At the ML-r²SCAN+rVV10 level, CuInGeSe4 [I-4, tetragonal] shows a phonon contribution to the Helmholtz free energy (T = 1000 K) of -442 meV atom⁻¹.

According to ML-r²SCAN+rVV10, BaF2 [P4/n] has a phonon contribution to the Helmholtz free energy (T = 1000 K) of -376 meV atom⁻¹.

At the ML-DFT-r2SCAN level, In2Se5 [C2] shows a phonon contribution to the Helmholtz free energy (T = 1000 K) of -486 meV atom⁻¹.

At the ML-r²SCAN+rVV10 level, beryllium cadmium selenide (BeCdSe2) [Pnma, orthorhombic] shows a phonon contribution to the Helmholtz free energy (T = 1000 K) of -389 meV atom⁻¹.

According to ML-r²SCAN+rVV10, MoOBr4 [I2_13, cubic] has a phonon contribution to the Helmholtz free energy (T = 1000 K) of -438 meV atom⁻¹.

At the ML-r²SCAN+U level, InV(PO4)2F2 [P-1] shows a phonon contribution to the Helmholtz free energy (T = 1000 K) of -166 meV atom⁻¹.

At the ML-DFT-r2SCAN level, CaMgPd [Pnma] shows a phonon contribution to the Helmholtz free energy (T = 1000 K) of -419 meV atom⁻¹.

At the ML-r²SCAN+U level, magnesium manganese oxide (Mg3Mn2O6) [C2/m, monoclinic] shows a phonon contribution to the Helmholtz free energy (T = 1000 K) of -167 meV atom⁻¹.

According to ML-r²SCAN+rVV10, magnesium tin telluride (Mg5SnTe6) [C2/m, monoclinic] has a phonon contribution to the Helmholtz free energy (T = 1000 K) of -477 meV atom⁻¹.

At the ML-r²SCAN+U level, TaF2 [P21/c] shows a phonon contribution to the Helmholtz free energy (T = 1000 K) of -286 meV atom⁻¹.

According to ML-r²SCAN+rVV10, barium strontium gallium selenide (BaSrGa2Se5) [P-1, triclinic] has a phonon contribution to the Helmholtz free energy (T = 1000 K) of -468 meV atom⁻¹.

According to ML-DFT-r2SCAN, CuInSeS [Cc, monoclinic] has a phonon contribution to the Helmholtz free energy (T = 1000 K) of -423 meV atom⁻¹.